Rough figures, taken from calculations and perturbed at random

monoclinic ZrO2, magnesium-magnesium pair (Mg_Zr–Mg_Zr) / approximate HSE06 hybrid DFT (remark: the host may rearrange around Mg_Zr–Mg_Zr(-1)) / binding energy E_b for Mg_Zr′ + Mg_Zr× ⇌ (Mg_Zr–Mg_Zr)′ (> 0 is attractive) 1.07 eV
baddeleyite-type HfO2, tin-lutetium pair (Sn_Hf–Lu_Hf) / approximate HSE06 hybrid DFT / binding energy E_b for Lu_Hf′ + Sn_Hf′′ ⇌ (Lu_Hf–Sn_Hf)′′′ (> 0 is attractive) -0.12 eV
alpha-Ge, fluorine-boron pair (F_i–B_Ge) / approximate HSE06 hybrid DFT / binding energy E_b for neutral pair from neutral constituents (> 0 is attractive) 1.17 eV
alpha-Al2O3, copper-gallium pair (Cu_i–Ga_Al) / approximate HSE06 hybrid DFT / binding energy E_b for Ga_Al× + Cu_i• ⇌ (Ga_Al–Cu_i)• (> 0 is attractive) 0.13 eV
2H-MoS2 (P6_3/mmc), selenium-rhenium pair (Se_S–Re_Mo) / approximate HSE06 hybrid DFT (remark: the donor level of Re_Mo is probably too deep) / binding energy E_b for Re_Mo• + Se_S× ⇌ (Re_Mo–Se_S)• (> 0 is attractive) 0.04 eV
wurtzite GaN (P6_3mc), zinc-silicon pair (Zn_Ga–Si_Ga) / approximate HSE06 hybrid DFT / binding energy E_b for Si_Ga• + Zn_Ga′ ⇌ (Si_Ga–Zn_Ga)× (> 0 is attractive) 0.47 eV
CuAu-I ordered GaInAs2 (P-4m2), vacancy-silicon pair (V_Ga–Si_In), an ordered alloy / approximate HSE06 hybrid DFT (remark: Si_In–v_Ga(0) may not be converged; Si_In–v_Ga can rearrange into a lower defect; v_Ga can rearrange into a lower defect) / binding energy E_b for neutral pair from neutral constituents (> 0 is attractive) 0.64 eV
beta-Si3N4 (P6_3/m), silicon-aluminum pair (Si_N–Al_Si) / approximate HSE06 hybrid DFT / binding energy E_b for Al_Si× + Si_N•• ⇌ (Al_Si–Si_N)•• (> 0 is attractive) 2.36 eV
h-BN (P6_3/mmc), silicon-oxygen pair (Si_B–O_N) / approximate HSE06 hybrid DFT (remark: O_N–Si_B(-2) may not be converged) / binding energy E_b for n-type limit, E_F = E_c (> 0 is attractive) 2.02 eV
diamond cubic Si (Fd-3m), Ge on Si's site next to interstitial N / approximate HSE06 hybrid DFT / binding energy E_b for neutral pair from neutral constituents (> 0 is attractive) -0.19 eV
ZnGaInO4 (P2/m), zinc-silicon pair (Zn_Ga–Si_Ga), an ordered alloy / approximate HSE06 hybrid DFT / binding energy E_b for E_F = E_v + E_g/2 (> 0 is attractive) 0.19 eV
beta-Ga2O3 (C2/m), S on O's site next to Sn on Ga's site / approximate HSE06 hybrid DFT / binding energy E_b for neutral pair from neutral constituents (> 0 is attractive) -0.16 eV
wurtzite AlN, yttrium-beryllium pair (Y_Al–Be_Al) / approximate HSE06 hybrid DFT / binding energy E_b for Be_Al× + Y_Al× ⇌ (Be_Al–Y_Al)× (> 0 is attractive) 0.25 eV
HfZrO4 (Pc), Al on Zr's site next to W on Hf's site, an ordered alloy / approximate HSE06 hybrid DFT / binding energy E_b for Al_Zr′ + W_Hf• ⇌ (Al_Zr–W_Hf)× (> 0 is attractive) 0.14 eV
2H-WS2 (P63/mmc), C on S's site next to Mo on W's site / approximate HSE06 hybrid DFT / binding energy E_b for C_S′′ + Mo_W× ⇌ (C_S–Mo_W)′′ (> 0 is attractive) -0.3 eV
rhombohedral perovskite AlLaO3, strontium-strontium pair (Sr_La–Sr_La) / approximate HSE06 hybrid DFT (remark: the host may rearrange around Sr_La–Sr_La(+1)) / binding energy E_b for p-type limit, E_F = E_v (> 0 is attractive) 0.02 eV
cubic GaP, vacancy-nitrogen pair (V_P–N_P) / approximate HSE06 hybrid DFT (remark: N_P–v_P(-3) can rearrange into a lower defect; N_P–v_P can rearrange into a lower defect; v_P(-3) can rearrange into a lower defect; v_P can rearrange into a lower defect; a lower state of v_P(-3) may be missing) / binding energy E_b for N_P× + V_P′′′ ⇌ (N_P–V_P)′′′ (> 0 is attractive) 0.39 eV
B4 ZnO, magnesium-fluorine pair (Mg_Zn–F_O) / approximate HSE06 hybrid DFT / binding energy E_b for p-type limit, E_F = E_v (> 0 is attractive) -0.09 eV
zinc-blende GaAs (F-43m), Be on Ga's site next to interstitial Li / approximate HSE06 hybrid DFT / binding energy E_b for n-type limit, E_F = E_c (> 0 is attractive) 0.34 eV
periclase (MgO), vacancy-titanium pair (V_Mg–Ti_Mg) / approximate HSE06 hybrid DFT / binding energy E_b for n-type limit, E_F = E_c (> 0 is attractive) 0.21 eV
4H-SiC, oxygen-carbon pair (O_C–C_Si) / approximate HSE06 hybrid DFT / binding energy E_b for C_Si× + O_C• ⇌ (C_Si–O_C)• (> 0 is attractive) 2.57 eV
C-type Sc2O3, vacancy-aluminum pair (V_Sc–Al_Sc) / approximate HSE06 hybrid DFT (remark: the host may rearrange around Al_Sc–v_Sc(+2); the host may rearrange around v_Sc(+2); a lower state of v_Sc(+2) may be missing) / binding energy E_b for Al_Sc× + V_Sc•• ⇌ (Al_Sc–V_Sc)•• (> 0 is attractive) 0.41 eV
HfSiO4 (I4_1/amd), lanthanum-lanthanum pair (La_Hf–La_Hf) / approximate HSE06 hybrid DFT / binding energy E_b for La_Hf′ + La_Hf′ ⇌ (La_Hf–La_Hf)′′ (> 0 is attractive) -0.55 eV
low quartz (SiO2), zirconium-carbon pair (Zr_Si–C_O) / approximate HSE06 hybrid DFT (remark: C_O–Zr_Si(+2) may not be converged) / binding energy E_b for C_O•• + Zr_Si× ⇌ (C_O–Zr_Si)•• (> 0 is attractive) 1.39 eV
zinc-blende SiGe (F-43m), C on Si's site next to C on Si's site, an ordered alloy / approximate HSE06 hybrid DFT (remark: C_Si–C_Si can rearrange into a lower defect; C_Si(0) can rearrange into a lower defect) / binding energy E_b for p-type limit, E_F = E_v (> 0 is attractive) -0.19 eV
argutite (GeO2), gallium-aluminum pair (Ga_Ge–Al_Ge) / approximate HSE06 hybrid DFT / binding energy E_b for n-type limit, E_F = E_c (> 0 is attractive) -0.42 eV
cassiterite (SnO2), vacancy-nitrogen pair (V_O–N_O) / approximate HSE06 hybrid DFT (remark: N_O–v_O(+6) may not be converged; the host may rearrange around N_O–v_O(+6); N_O(+4) may not be converged; the host may rearrange around N_O(+4)) / binding energy E_b for N_O•••• + V_O•• ⇌ (N_O–V_O)•••••• (> 0 is attractive) -1.79 eV
cubic In2O3, zirconium-fluorine pair (Zr_In–F_O) / approximate HSE06 hybrid DFT / binding energy E_b for neutral pair from neutral constituents (> 0 is attractive) -0.37 eV
cubic diamond (C), phosphorus-oxygen pair (P_C–O_C) / approximate HSE06 hybrid DFT / binding energy E_b for neutral pair from neutral constituents (> 0 is attractive) 3.7 eV